Calculated results with some random noise added

monoclinic HfO2 (P21/c), nearest-neighbor pair of Ti at a Hf site and Ca replacing a Hf atom | approximate HSE06 | pair binding energy at total charge -2 0.23 eV